compound  symmetry  method  refractive index at 589 nm (across c)
RbBa$_{2}$Sc$_{2}$F$_{11}$  I4/mmm, #139  ML-r2SCAN shifted to the HSE06 gap  1.47
YHCl2  R3m  ML-r2SCAN+rVV10 shifted to the HSE06 gap  2.03
Zn$_{2}$PAt  R$\bar{3}$m, #166  ML-r2SCAN+rVV10 shifted to the HSE06 gap  3.13
In$_{2}$CrVO$_{6}$  R3, #146  ML-r2SCAN+U shifted to the HSE06 gap  2.22